Predictions of a model fitted to DFT for possibly hypothetical materials (not first-principles results):

crystal & space group & functional & result \\
\hline
Nb12WO33 & C2 & ML-r2SCAN shifted to the HSE06 gap & birefringence at 589 nm 0.06 \\
ScTi$_{4}$Nb$_{3}$Ga$_{3}$Mo$_{13}$ & I4/mmm & ML-r2SCAN meta-GGA & Young's modulus 189 GPa \\